Values estimated by a neural network for known or invented materials

amorphous SiO2/HfO2 with a mixed-oxide dipole layer (50% Lu, 50% Yb) by ML-r2SCAN (remark: a learned potential made the glass; this method failed a lab check; the HfO2 is largely crystalline) => ΔV_th -0.262 V
amorphous SiO2/HfO2 with a mixed-oxide dipole layer (50% B, 50% Ra) by ML-r2SCAN (remark: a learned potential made the glass; this method failed a lab check; the HfO2 is largely crystalline) => ΔV_th -0.931 V
amorphous SiO2/HfO2 with a mixed-oxide dipole layer (75% Y, 25% Pa) by ML-r2SCAN (remark: a learned potential made the glass; this method failed a lab check; the HfO2 is largely crystalline) => ΔV_th -0.267 V
amorphous SiO2/HfO2 with a mixed-oxide dipole layer (75% Ba, 25% Nd) by ML-r2SCAN (remark: a learned potential made the glass; this method failed a lab check; the HfO2 is largely crystalline) => ΔV_th -1.200 V
amorphous SiO2/HfO2 with a mixed-oxide dipole layer (75% Ge, 25% Ga) by ML-r2SCAN (remark: a learned potential made the glass; this method failed a lab check; the HfO2 is largely crystalline) => ΔV_th -0.006 V
amorphous SiO2/HfO2 with an oxide layer of 75% Sm and 25% Po by ML-r2SCAN (remark: a learned potential made the glass; this method failed a lab check; the HfO2 is largely crystalline) => ΔV_th -0.734 V
amorphous SiO2/HfO2 with a mixed-oxide dipole layer (75% Cs, 25% La) by ML-r2SCAN (remark: a learned potential made the glass; this method failed a lab check; the HfO2 is largely crystalline) => ΔV_th -1.866 V
amorphous SiO2/HfO2 with an oxide layer of 50% Ce and 50% W by ML-r2SCAN (remark: a learned potential made the glass; this method failed a lab check; the HfO2 is largely crystalline) => ΔV_th -0.474 V
amorphous SiO2/HfO2 with an oxide layer of 50% In and 50% Sm by ML-r2SCAN (remark: a learned potential made the glass; this method failed a lab check; the HfO2 is largely crystalline) => ΔV_th -0.321 V
amorphous SiO2/HfO2 with a mixed-oxide dipole layer (50% Po, 50% Lu) by ML-r2SCAN (remark: a learned potential made the glass; this method failed a lab check; the HfO2 is largely crystalline) => ΔV_th -0.707 V
amorphous SiO2/HfO2 with a mixed-oxide dipole layer (50% Be, 50% Ge) by ML-r2SCAN (remark: a learned potential made the glass; this method failed a lab check; the HfO2 is largely crystalline) => ΔV_th 0.089 V
amorphous SiO2/HfO2 with an oxide layer of 50% Po and 50% V by ML-r2SCAN (remark: a learned potential made the glass; this method failed a lab check; the HfO2 is largely crystalline) => ΔV_th -0.791 V
amorphous SiO2/HfO2 with a mixed-oxide dipole layer (50% Nd, 50% P) by ML-r2SCAN (remark: a learned potential made the glass; this method failed a lab check; the HfO2 is largely crystalline) => ΔV_th -0.439 V
amorphous SiO2/HfO2 with a mixed-oxide dipole layer (75% Ti, 25% Ag) by ML-r2SCAN (remark: a learned potential made the glass; this method failed a lab check; the HfO2 is largely crystalline) => ΔV_th -0.377 V
amorphous SiO2/HfO2 with a dipole layer of Tl oxide (10.9×10¹⁴ cations/cm²) by ML-r2SCAN (remark: a learned potential made the glass; this method failed a lab check; the HfO2 is largely crystalline) => ΔV_th -1.157 V
amorphous SiO2/HfO2 with a mixed-oxide dipole layer (50% B, 50% Sn) by ML-r2SCAN (remark: a learned potential made the glass; this method failed a lab check; the HfO2 is largely crystalline) => ΔV_th -0.084 V